ML estimates (not calculations)

| Compound | Space group | Method | Frequency of the highest phonon mode [cm⁻¹] |
|---|---|---|---|
| Am$_{2}$In$_{4}$O$_{9}$ | P$\bar{3}$c1 | ML-DFT (r2SCAN) | 594 |
| C15H14BrN | Cc | ML-DFT (r2SCAN) | 3229 |
| Sr$_{2}$TeO$_{5}$ | C2/c | ML-DFT (r2SCAN) | 771 |
| ZnPTeO$_{5}$F | P2$_{1}$ | ML-DFT (r2SCAN) | 1152 |
| Nd2O3 | Pnma | ML-DFT (r2SCAN) | 598 |
| Cd(OH)Br | P2$_{1}$2$_{1}$2$_{1}$ | ML-DFT (r2SCAN) | 3661 |
| AlCr$_{4}$Se$_{8}$ | F$\bar{4}$3m | ML-DFT (r2SCAN) | 345 |
| BaCaCoF$_{7}$ | Pnma | ML-r2SCAN+U | 593 |
| MgHfPt$_{2}$Sb$_{2}$ | I$\bar{4}$2d | ML-DFT (r2SCAN) | 249 |
| rhombohedral LiTi$_{2}$(PO$_{4}$)$_{3}$ | - | ML-DFT (r2SCAN) | 1265 |
| KNpF6 | R-3 | ML-r2SCAN+U | 631 |
| Zn2Ga2S2O11 | R-3m | ML-DFT (r2SCAN) | 1186 |
| Na$_{3}$PdRh$_{3}$S$_{8}$ | R$\bar{3}$m | ML-DFT (r2SCAN) | 358 |
| SrCuInF$_{7}$ | C2/c | ML-DFT (r2SCAN) | 568 |
| Zn$_{2}$V$_{3}$Se$_{8}$ | P1 | ML-r2SCAN+U | 314 |
| RaMg$_{2}$S$_{3}$ | P$\bar{3}$m1 | ML-DFT (r2SCAN) | 361 |
| Ba3Ta5Co3P7 | Pmmn | ML-DFT (r2SCAN) | 402 |
| Fe$_{2}$O(AsO$_{4}$) | Pnma | ML-r2SCAN+U | 928 |
| LaAgBi3 | I4mm | ML-DFT (r2SCAN) | 140 |
| LaPtBi | Pnma | ML-DFT (r2SCAN) | 142 |
| AlMoO(PO$_{4}$)$_{2}$ | P4/ncc | ML-r2SCAN+U | 1286 |
| LaYF$_{6}$ | P4$_{2}$/m | ML-DFT (r2SCAN) | 502 |
| Ba$_{5}$Ga$_{6}$Fe$_{4}$O$_{20}$ | C2/m | ML-DFT (r2SCAN) | 809 |
| CuCdGaS$_{3}$ | Cm | ML-DFT (r2SCAN) | 381 |